Estimated by a model fitted to DFT

compound	theory	work of separation [J/m²]
Fm-3m TiC(100) on Pnma CoB(001)	ML-predicted r2SCAN+rVV10	3.4